Approximate values from a learned model for materials that may not exist (not simulated directly)

We ran ML-r2SCAN on non-crystalline Al24.5Si13.1Sr2O51.3N9.1 (remark: a learned potential made the glass) and found that its ΔE_form is -2.8 eV atom⁻¹.
When the CdxMg1−xS (x = 0.75)–HgxCd1−xSe (x = 0.25) heterointerface, pseudomorphic on InP(001) is calculated with ML-HSE06 + spin-orbit coupling (remark: this method failed a lab check), the conduction band offset ΔE_c (positive if lower in Cd0.75Mg0.25S) is -0.8 eV.
When non-crystalline Ge13.3Ca12.9Si10.6Zn1.1O62 is calculated with ML-r2SCAN+rVV10 (remark: a learned potential made the glass), the volumetric mass density is 3.4 g/cm3.
When Li3InF6 (P21/c) is calculated with ML-r2SCAN+U, the CBM effective mass is 0.7 mₑ.
We ran an ML model of the study of adsorption in HSE06+D4 (starting from r2SCAN's structures) on the (110) surface of In3Ga2Bi3N8 (Pmc21) and found that its energy of adsorption of oxygen from D4-corrected HSE06 is 1.5 eV.
We ran ML-HSE06 + spin-orbit coupling on the InAs1−xPx (x = 0.5)–In0.625Al0.375As0.8125P0.1875 heterointerface, pseudomorphic on In0.375Ga0.625As(001) (remark: this method failed a lab check) and found that its valence band offset ΔE_v (positive if lower in In0.625Al0.375As0.8125P0.1875) is 0.1 eV.
We ran ML-HSE06 on substitutional nitrogen on the tellurium site in Ag2MgSiTe4 (I-4) (remark: further charges may be stable) and found that its acceptor level (0/1-) above E_v is 0.1 eV.
When non-crystalline germanium-silicon-selenium (48 at.% Ge, 6 at.% Si and 46 at.% Se) is calculated with ML-r2SCAN+D3 (remark: a learned potential made the glass), the ΔE_form is -0.1 eV atom⁻¹.
We ran ML-HSE06 on amorphous Ge26Se74 (remark: a learned potential made the glass) and found that its estimated E_g (without band tails) is 2.4 eV.
We ran ML-r2SCAN on MgSnO (Pmma) and found that its K_0 is 73 GPa.
We ran ML-r2SCAN+rVV10 on the Tl(10-10)–single-layer GaS interface and found that its W_ad (unrelaxed) is 0.3 J m⁻².
We ran ML-r2SCAN on CaGa3Si3Rh7 (I4/mmm) and found that its K_0 is 180 GPa.
When the ZrN(100)–single-layer ZrS3 interface is calculated with ML-r2SCAN+rVV10 with HSE06 band edges (remark: this method failed a lab check), the Schottky barrier Φ_n is 0.2 eV.
We ran ML-r2SCAN on La2In3Si2 (C2/m) and found that its plasma frequency ω_p is 3.9 eV.
When Nd9Mg4U3Si2I9O26 (P-1) is calculated with ML-r2SCAN, the ε_s is 14.
When Pm-3m BaMoO3(110) on Pm-3m Sr3BiN(110) is calculated with ML-r2SCAN+rVV10 (remark: this method failed a lab check), the work per unit area to separate the interface into two free surfaces is 0.9 J m⁻².
We ran an ML model of a dielectric-dependent hybrid + spin-orbit coupling on the BiInO3–Y0.5Bi0.5Ga0.75Lu0.25O3 heterointerface, pseudomorphic on SrSn0.5Ti0.5O3(001) (remark: this method failed a lab check) and found that its valence band offset ΔE_v (positive if lower in Y0.5Bi0.5Ga0.75Lu0.25O3) is -0.1 eV.
When non-crystalline Ti17.7Hf14.2Al7.5O31.5N29.1 is calculated with ML-r2SCAN+rVV10 (remark: a learned potential made the glass), the per-atom formation energy is -2.5 eV atom⁻¹.
When the CaxPb1−xHfO3 (x = 0.5)–SrxPb1−xSnO3 (x = 0.5) heterointerface, pseudomorphic on LaInO3(001) is calculated with an ML model of a dielectric-dependent hybrid + spin-orbit coupling (remark: this method failed a lab check), the conduction band offset ΔE_c (positive if lower in Ca0.5Pb0.5HfO3) is -1.9 eV.
When the (110) surface plane of FeNi2Pt2 (Cmmm) is calculated with ML-r2SCAN, the vacuum work function is 4.7 eV.
We ran ML-r2SCAN on C3H4N8O4 (P-1) (remark: without LO-TO splitting) and found that its highest optical phonon frequency at Γ is 3171 cm^-1.
We ran ML-DD-RSH-CAM on substitutional lanthanum on the calcium site in weberite calcium pyroantimonate (remark: further charges may be stable) and found that its acceptor level (0/1-) above E_v is 5.5 eV.
We ran ML-r2SCAN on the (110) surface plane of SrBeO2 (I-42d) (from the bulk band edges) and found that its IP is 4.5 eV.
We ran ML-r2SCAN on YWN3 (R3c) and found that its formation energy from the elements is -1.2 eV atom⁻¹.
We ran ML-HSEsol on Mg2SeI2 (C2/m) and found that its ε_s is 11.
When non-crystalline Si22.2La10.1Al6.6O44.6N16.5 is calculated with ML-r2SCAN+rVV10 (remark: a learned potential made the glass), the volumetric mass density is 3.9 g/cm3.
We ran ML-r2SCAN on S-doped hcp-Co at 900 K and found that its free energy of grain boundary segregation is -0.9 eV.
We ran ML-r2SCAN, averaged at 300 K, over all directions on NaAlV2O7 (P6_3/mmc) and found that its direction-averaged hole mass is 2.6 mₑ.
When the (001) surface plane of Ca2Au3GaAl4 (P-4m2) is calculated with ML-r2SCAN, the vacuum work function is 3.5 eV.
We ran ML-r2SCAN on Sr8Sc2V4NiN9 (Cmmm) and found that its plasma frequency ω_p is 1.6 eV.
When non-crystalline Nb27.8K1.8O70.4 is calculated with ML-r2SCAN with HSE06's shift (remark: a learned potential made the glass; this method failed a lab check), the estimated optical gap E_opt from Tauc extrapolation is 4.1 eV.
When the (111) surface plane of UNi4Al (F-43m) is calculated with ML-LDA, the vacuum work function is 4.7 eV.